# Approximate values from a learned model (not simulated directly)

| formula | symmetry | case | method | remark | result |
|---|---|---|---|---|---|
| β-Ga2O3(100)–WIr interface | - | - | ML-r2SCAN with HSE06 band edges | this method failed a lab check | electron barrier height 0.57 eV |
| cadmium–a-HfSiO4 interface | - | - | ML-DFT-r2SCAN | a learned potential made the glass | unrelaxed work of adhesion 0.28 J/m^2 |
| Hf2Zr4Pb2SnN4 | P3m1 | - | ML-DFT-r2SCAN | - | bulk modulus B_0 129 GPa |
| amorphous Si33Al12Te55 | - | - | ML-r2SCAN+rVV10 | a learned potential made the glass | Young's modulus E 25.2 GPa |
| amorphous Se0.63Ge0.22As0.15 | - | - | ML-r2SCAN+rVV10 | a learned potential made the glass | energy of formation -0.14 eV atom⁻¹ |
| LaIr5Si2 | Immm | (103) surface | ML-RPBE | - | adsorption energy of CH3 calculated with the RPBE functional 0.45 eV |
| Li7Ho8CuO16 | R3c | - | ML-DFT-r2SCAN | without LO-TO splitting | highest-frequency Γ mode without LO–TO splitting 700 cm^-1 |
| Sb(0001) on YAlO3(100) (orthorhombic perovskite structure) | - | - | ML-r2SCAN+rVV10 with HSE06 band edges | - | electron barrier height 3.80 eV |